{"formula": "Ge4InO5", "sg": "I-4m2", "xc": "ML-PBEsol", "E_form [eV atom⁻¹]": -1.14}